Ga₆Re₂Pd₅W₆ (space group Cm, #8) | ML-r2SCAN | elastic constant (C66): 93.2 GPa
SmZrSn (space group P4/nmm) | ML-r2SCAN | interband ε2 (1 eV): 21.2
CuPd(110) on Al2O3(01−12) (corundum structure) | ML-r2SCAN+rVV10 (remark: this method failed a lab check) | work of adhesion (at most twice the metal's surface energy): 1.39 J/m²
Au₇Sb (space group C2/m, #12) | ML-r2SCAN (remark: probably metallic, and in good metals electrons carry most of the heat) | minimum lattice thermal conductivity: 0.379 W/(m K)
MgHg₄Te₅ (space group P3m1, #156) | ML-r2SCAN+rVV10 | density: 7.04 g/cm³
Sr3Al2As4 (space group C2/c), Nd on Al's site | ML-HSE06 (remark: further charges may be stable; 4f levels left out) | transition level below conduction band (+1/0): 1.82 eV
amorphous Sb20Ge68S12 | ML-r2SCAN+rVV10 (remark: a learned potential made the glass) | mean coordination: 3.5
Nb6BRh2Pb2 (space group P-1) | ML-r2SCAN | interband ε2 (0.5 eV): 78